Surrogate-model predictions:

Compound; Symmetry; Functional; Result
AgGe2SiAs4; Fmm2; ML-DFT (r2SCAN); bandwidth of hyperbolic dispersion 0.601 eV
FrTlCu2P2; P21/m; ML-r2SCAN+rVV10; gap to the next-higher conduction band 0.27 eV
LaSc2Te9As6; Cmcm; ML-r2SCAN+rVV10; ħω of the lowest plasmon 16.4 eV
LaIrPO; P4/nmm; ML-DFT (r2SCAN); lowest plasma frequency ωp 0.52 eV